Neural-network predictions for real and hypothetical materials (not calculations):

1. Pt$_3$CTe (P2$_1$, No. 4), neutral Te vacancy ($\mathrm{V_{Te}}$), Te-rich: ML-DFT (r2SCAN) formation energy 2.00 eV
2. La$_2$MgPd$_3$Ta$_4$ (Amm2, No. 38): ML-DFT (r2SCAN) predicted band gap 0.00 eV
3. CdAlSbTe (R3m, No. 160): ML-hybrid DFT (HSE06) electronic permittivity 8.7
4. Ir(001) bonded to Ga$_2$O$_3$(0001) (corundum type): ML-r²SCAN+rVV10 (remark: this method failed a lab check) work of separation 1.63 J/m²
5. largely disordered RuTl gate electrode on Al$_2$O$_3$: ML-DFT (r2SCAN) (remark: a learned potential made the glass; this method failed a lab check) effective work function 4.06 eV
6. amorphous Sb19Si20Ga14Te47: ML-r²SCAN with HSE06's shift (remark: a learned potential made the glass; this method failed a lab check) predicted Tauc gap 0.79 eV
7. BaNbS$_3$ (211) (Pm-3m, No. 221): ML-DFT (r2SCAN) adsorption energy of N by r2SCAN 0.75 eV
8. Zn4OS3 (P-43m), S migration by the vacancy mechanism, charge: -2, path: the easiest: ML-r²SCAN on a learned potential's paths migration barrier 1.38 eV
9. HfTaCo$_2$ (Cmcm, No. 63): ML-DFT (r2SCAN) shear modulus 73 GPa
10. Sc$_2$B$_3$ (101) (Cmcm, No. 63): ML-DFT (r2SCAN) work function 3.50 eV
11. CsRb$_2$SrF$_5$ (Immm, No. 71): ML-hybrid DFT (HSE06) predicted band gap 7.45 eV
12. Be$_2$SeS (R3m, No. 160), temperature: 300: ML-DFT (r2SCAN) mean lattice thermal conductivity with one isotope of each element at 300 K by the Boltzmann equation in r2SCAN 98 W/(m K)
13. amorphous Sn-Zn-Mg-Al-O (cation ratio Sn:Zn:Mg:Al = 66:16:13:5): ML-r²SCAN+rVV10 (remark: a learned potential made the glass) Young's modulus 127 GPa
14. C20H16Cl2N2O4Ca2 (P-1): ML-hybrid DFT (HSE06) predicted band gap 3.99 eV
15. ScZn12 on BP(110): ML-DFT (r2SCAN) interface energy 1.48 J/m²
16. Mn$_6$FeRu$_5$ (P-3m1, No. 164): ML-DFT (r2SCAN) shear modulus 102 GPa